Estimates for ideal, clean interfaces

With ML-r2SCAN+rVV10, we obtain for orthorhombic CoB(001) covered by hexagonal Ni₃N(0001) a separation work of 4.62 J/m^2.

Calculations on Pt₃Sn(111) in contact with WSi₂(101) with ML-r2SCAN+rVV10 (remark: this method has passed no lab check, and failed one on pairs that react) yield an ideal work of separation (W_sep) of 3.3 J/m^2.

With ML-r2SCAN+rVV10, we obtain for I4/mmm WSi2(001) on Pm-3m KZnF3(100) (remark: this method failed a lab check: work of separation) a separation work of 1.2 J/m^2.

Calculations on cubic YRh₂(110) covered by cubic ZrMo₂(110) with ML-r2SCAN+rVV10 yield a separation work of 5.42 J/m^2.

Calculations on C2/c Cu6Sn5(001) on R3m CsGeI3(11-20) with ML-r2SCAN+rVV10 (remark: this method failed a lab check: work of separation) yield a separation work of 0.42 J/m^2.

Calculations on Fm-3m LaS(100) on P4/mbm V3B2(201) with ML-r2SCAN+rVV10 yield a separation work of 2.12 J/m^2.

Calculations on cubic CoSi(100) covered by cubic ZrRu(100) with ML-r2SCAN+rVV10 yield a separation work of 4 J/m^2.

With ML-r2SCAN+rVV10, we obtain for Ir(111) in contact with PdSi(111) (remark: this method has passed no lab check, and failed one on pairs that react) an ideal work of separation (W_sep) of 3.67 J/m^2.

With ML-r2SCAN+rVV10, we obtain for rhombohedral Cr₂O₃(0001) covered by hexagonal La(0001) (remark: this method failed a lab check: work of separation) a separation work of 3.06 J/m^2.

With ML-r2SCAN+rVV10, we obtain for P6/mmm YCu5(11-21) on R-3m AgScO2(01-12) (remark: this method failed a lab check: work of separation) a separation work of 2.06 J/m^2.

Calculations on orthorhombic V₂C(010) covered by hexagonal Zr(10-10) with ML-r2SCAN+rVV10 yield a separation work of 4.72 J/m^2.

Calculations on cubic Rb₂PtCl₆(111) covered by orthorhombic PtSi(100) with ML-r2SCAN+rVV10 (remark: this method failed a lab check: work of separation) yield a separation work of 0.78 J/m^2.